To the reader: each result here is what a machine-learned model estimates the named functional would give, not a calculation or measurement. Some random noise has been added.

ML-estimated r²SCAN segregation energy (minimum dopant energy over interface sites minus its energy within the semiconductor) for the Zn interstitial where amorphous HfSiO4 meets Si(001) (remark: an idealized interface; a learned potential made the glass): -1.0 eV.
Our ML-estimated r²SCAN estimate of the dopant segregation energy (positive if the dopant prefers the semiconductor interior to every interface site) for a single C interstitial sitting between the NbPt2 (relaxed from COD 1523673) film and the SiGe(110) surface (remark: an idealized interface) is -1.1 eV.
ML-estimated r²SCAN segregation energy per atom (most stable interface position minus a position inside the semiconductor) for LaSe (relaxed from COD 1539378) on Si(111) with the Hf_i defect at the interface (remark: an idealized interface): -1.2 eV.
The ML-estimated r²SCAN value of the interface segregation energy for Te on the Si sublattice located at the SiGe(001)/amorphous SiO1.22N0.52 boundary (remark: an idealized interface; a learned potential made the glass) is -1.8 eV.
The dopant segregation energy (positive if the dopant prefers the semiconductor interior to every interface site) for the Hf2Cu (relaxed from COD 1524980)/SiGe(110) heterointerface hosting an extra S atom between lattice sites (remark: an idealized interface), according to ML-estimated r²SCAN, is about -2.14 eV.
When one Cr atom in an interstitial position at the In/Si(110) interface (remark: an idealized interface) is treated with ML-estimated r²SCAN, the interfacial segregation energy (energy at the preferred interface site, taking the semiconductor interior as zero) is about -0.6 eV.
We consider an interface between Nb (bcc) and Si(110) containing one Pt atom in an interstitial position (remark: an idealized interface), for which the ML-estimated r²SCAN segregation energy per atom (most stable interface position minus a position inside the semiconductor) is -2.9 eV.
What does ML-estimated r²SCAN give for the solute segregation energy (energy with the dopant at its preferred interface site less that with it in the semiconductor) of interstitial B at the junction of Hf2Cu and Ge(001) (remark: an idealized interface)? -3.1 eV.
The short answer is that the ML-estimated r²SCAN dopant segregation energy (best interface site relative to the semiconductor interior, negative if the interface is preferred) for N occupying one Ge site at the boundary between Ge(111) and a film of Zr2Rh (remark: an idealized interface) is -2.95 eV.
As for the Hf5Ge3 (Mn5Si3 type)/Ge(111) interface with an extra W atom between lattice sites (remark: an idealized interface), the segregation energy per atom (most stable interface position minus a position inside the semiconductor) with ML-estimated r²SCAN comes out at -3.80 eV.
Note on interstitial Pd in the interfacial region of Tl/Ge(111) (remark: an idealized interface): segregation energy (minimum dopant energy over interface sites minus its energy within the semiconductor) with ML-estimated r²SCAN is -1.47 eV.
Question: For the amorphous ScTaO4/SiGe(001) heterointerface hosting Mg occupying one Si site (remark: an idealized interface; a learned potential made the glass), what is the bulk-to-interface segregation energy in ML-estimated r²SCAN? Answer: -1.7 eV.
The segregation energy (negative when the best interface site is more stable than a site inside the semiconductor) for a substitutional Sb atom at the NbN/Si(001) interface (remark: an idealized interface), according to ML-estimated r²SCAN, is about -0.79 eV.
